Surrogate-model predictions

1. zinc-blende InP [F-43m], Nb at a site normally held by In and one Ge atom in place of a host In atom on neighbouring sites: estimated HSE06 complex binding energy for total charge +1 0.03 eV
2. wurtzite GaN [P63mc], As on N's site next to Sr on Ga's site: ML-predicted HSE06 reaction energy gain for As_N(+1) + Sr_Ga(+1) → As_N–Sr_Ga(+2) 0.91 eV
3. rutile SnO2 [P42/mnm], In-on-Sn substitution paired with a single Cu atom replacing Sn at nearest-neighbour distance: ML-estimated HSE06 stabilization energy of the pair in Cu_Sn(-3) + In_Sn(-1) → Cu_Sn–In_Sn(-4) -1.11 eV
4. HfZrO4 [Pc], P on the Hf site beside La at a Zr site, an ordered alloy: ML-HSE06 energy lowering upon pairing, La_Zr(-1) + P_Hf(+1) → La_Zr–P_Hf(0) 0.78 eV
5. β-Si3N4, first-neighbour pair formed by the P_Si substitutional defect and the Sn_Si substitutional defect: ML-HSE06 charge-neutral pair binding energy 0.45 eV
6. monoclinic ZrO2 [P21/c], nearest-neighbour configuration of interstitial Cl and Ga at a site normally held by Zr: ML-predicted HSE06 binding energy for all-neutral constituents 2.66 eV
7. hexagonal GeO2, complex of Ag substituting for Ge and In substituting for Ge: ML-HSE06 binding energy (positive if they attract) (Ag_Ge(-1) + In_Ge(-1) → Ag_Ge–In_Ge(-2)) 0.01 eV
8. litharge-type SnO, 1NN complex of substitutional Mn on the Sn site with S on the O sublattice: ML-HSE06 binding energy evaluated at mid-gap 0.13 eV